rhombohedral CdK6P2Te (R-3m) by ML-r2SCAN (remark: without LO-TO splitting) -> highest phonon wavenumber at q = 0 (without LO–TO splitting) 301 1/cm
rhombohedral ThCeO4 (R-3m) by ML-HSE06 (remark: without LO-TO splitting) -> highest phonon wavenumber at q = 0 (without LO–TO splitting) 555 1/cm
rhombohedral Mn4Sr3BaO12 (R-3m) by ML-r2SCAN (remark: without LO-TO splitting) -> highest phonon wavenumber at q = 0 (without LO–TO splitting) 776 1/cm
triclinic Fe3Cl8·2H2O (P-1) by ML-r2SCAN+U (remark: without LO-TO splitting) -> highest phonon wavenumber at q = 0 (without LO–TO splitting) 3668 1/cm